Machine-learning estimates, not calculations

Co (P63/mmc), interstitial N, hcp by ML-estimated r2SCAN -> activation energy for migration 1.2 eV
Ge (Fd-3m), Mg migration by the vacancy mechanism, diamond-cubic, on Ge's site, paired with a vacancy of Ge, charge -4 by surrogate HSE06 -> diffusion barrier 1.53 eV
Cu2O (Pn-3m), Sb on interstitial sites in the +3 charge state, cuprite by ML-r2SCAN -> migration energy 0.8 eV
BeO (P63mc), interstitial W with charge +2, wurtzite by ML-predicted r2SCAN -> migration barrier 1.81 eV
ZnO (P63mc), N hopping via vacancies, wurtzite, on O's site, paired with a vacancy of O, charge -1 by surrogate r2SCAN -> diffusion barrier 2.72 eV
SnO (P4/nmm), iodine migration by the interstitial mechanism, tetragonal, charge +1 by ML-predicted r2SCAN -> migration enthalpy 0.67 eV
rutile TiO2, -6 state of vacancy-assisted Ag on Ti sites (with V_Ti) by ML-estimated r2SCAN -> long-range migration barrier 1.67 eV
AlN (P63mc), diffusing I interstitials in the +1 charge state, wurtzite by ML-predicted r2SCAN -> migration barrier 1.4 eV
In0.5Ga0.5As, with In and Ga in alternate (001) planes (the real alloy is mostly random), +2 state of interstitially diffusing Pd by ML-predicted HSE06 -> long-range migration barrier 0.63 eV
Ga2O3 (C2/m), Cd_Ga + V_Ga complex in charge state -4, β-phase by estimated r2SCAN -> migration barrier 1.99 eV
Hf0.5Zr0.5O2 in hafnia's polar orthorhombic form, with Hf and Zr in alternate (001) planes, mobile interstitial Fe in the +3 charge state by ML-r2SCAN -> migration enthalpy 2.51 eV
Sc$_2$O$_3$ (Ia$\bar{3}$), vanadium interstitial migration, bixbyite, q = +2 by ML-predicted r²SCAN -> migration barrier 2.21 eV